single-layer SnO on a Zn(10-10) electrode
functional: ML-r2SCAN+rVV10
unrelaxed work of separation W_sep: 0.36 J/m²

single-layer WSSe (Se side down) on a Sb(01-12) electrode
functional: ML-r2SCAN+rVV10
unrelaxed work of separation W_sep: 0.35 J/m²

single-layer GaS on a VS2 electrode
functional: ML-r2SCAN+rVV10
unrelaxed work of separation W_sep: 0.26 J/m²

single-layer MoS2 on a Ta2Se electrode
functional: ML-r2SCAN+rVV10
unrelaxed work of separation W_sep: 0.35 J/m²

single-layer ZrS3 on a Pb(100) electrode
functional: ML-r2SCAN+rVV10
unrelaxed work of separation W_sep: 0.36 J/m²

single-layer SnSe2 on a 1T-TaS2 electrode
functional: ML-r2SCAN+rVV10
unrelaxed work of separation W_sep: 0.25 J/m²

single-layer HfS2 on a ZrSiSe electrode
functional: ML-r2SCAN+rVV10
unrelaxed work of separation W_sep: 0.25 J/m²

single-layer HfS2 on a Ti3C2Cl2 electrode
functional: ML-r2SCAN+rVV10
unrelaxed work of separation W_sep: 0.24 J/m²

single-layer InSe on a CoSi2(110) electrode
functional: ML-r2SCAN+rVV10
unrelaxed work of separation W_sep: 0.61 J/m²

single-layer GaS on a Ca2N electrode
functional: ML-r2SCAN+rVV10
unrelaxed work of separation W_sep: 1.38 J/m²

single-layer HfS2 on a Ni(100) electrode
functional: ML-r2SCAN+rVV10
unrelaxed work of separation W_sep: 1.76 J/m²

monolayer arsenene on Pd(111)
functional: ML-r2SCAN+rVV10
unrelaxed work of separation W_sep: 2.00 J/m²

single-layer PdSe2 on a Pd(100) electrode
functional: ML-r2SCAN+rVV10
unrelaxed work of separation W_sep: 1.92 J/m²

single-layer SnO on a Sc(10-10) electrode
functional: ML-r2SCAN+rVV10
unrelaxed work of separation W_sep: 2.31 J/m²

single-layer SnS on a ZrSiTe electrode
functional: ML-r2SCAN+rVV10
unrelaxed work of separation W_sep: 0.33 J/m²

single-layer ZrS3 on a Co(0001) electrode
functional: ML-r2SCAN+rVV10
unrelaxed work of separation W_sep: 2.44 J/m²